Estimated by a model fitted to DFT

Hf0.5Zr0.5O2 in hafnia's polar orthorhombic form, with Hf and Zr in alternate (001) planes, Ta on Zr's site next to interstitial H by estimated HSE06 (remark: shallow levels aren't counted) -> transition level above valence band (-2/-3) 5.31 eV
rutile SnO2, Fe_Sn-O_i complex by estimated HSE06 -> complex binding energy with E_F at mid-gap 0.62 eV